README: all listed values are machine-learned estimates of what the stated method would give and should not be cited as calculations or measurements. Some random noise has been added.

Result for an interface between Er3Si5 (AlB2 type with ordered vacancies) and Si(110) containing one Pt atom in an interstitial position (remark: an idealized interface), ML-predicted r2SCAN level, energy of segregation (dopant at the optimal interface site minus dopant in the semiconductor): -3.47 eV.
Method: ML-predicted r2SCAN; property: segregation energy (energy change on moving the dopant from inside the semiconductor to its most stable interface site); structure: the Ru_i defect where Y meets Ge(111) (remark: an idealized interface); value: -2.0 eV.
For a system consisting of Ge (Fd-3m) containing a single Mo interstitial attached to a vacant site bordered by one S in substitutional positions (remark: all defects neutral), the ML-predicted HSE06 interstitial-to-cluster binding energy is 2.84 eV.
[ML-predicted r2SCAN+rVV10] The relaxed adhesion energy (work per area to split the interface, minimized over which surface keeps the impurity) for a layer of Mo(110) on a substrate of La2O3(0001) (A-type sesquioxide structure) with S at 0.87 monolayer coverage sandwiched between them (remark: this method failed a lab check: a work of adhesion's change between two substrates) is 0.7 J/m2.
The pair stabilization energy (energy saved by combining two neutral defects into a neutral complex) that ML-predicted HSE06 assigns to one H atom in an interstitial position and Cu on the Hf sublattice on neighbouring sites in HfZrO4 (Pc) is about 5.1 eV.
Result for the nearest-neighbour pair of the S interstitial and Sc substituting for B in BN (P63/mmc), ML-predicted HSE06 level, neutral-pair binding energy (positive when the pair is more stable than its separate neutral parts): 1.2 eV.
For a pair of adjacent defects in Ge (Fd-3m) comprising a single vacancy and W on the Ge sublattice, ML-predicted HSE06 gives the neutral-state binding energy as about 2.0 eV.
Based on ML-predicted HSE06, the pair stabilization energy (energy saved by combining two neutral defects into a neutral complex) for interstitial Al and H substituting for Si side by side in SiGe, ordered as zinc blende (the real alloy is random) is estimated at 4.4 eV.
For the segregation energy per atom (most stable interface position minus a position inside the semiconductor) for the Fe interstitial at the Ge(110) face beneath a layer of NbN (remark: an idealized interface), the ML-predicted r2SCAN value is -2.9 eV.
For a system consisting of In(101) on YAlO3(100) (orthorhombic perovskite structure) with 5.3 atoms of C per square nanometre where the two meet (remark: not checked against measurements), the ML-predicted r2SCAN relaxed separation work is about 0.16 J/m2.
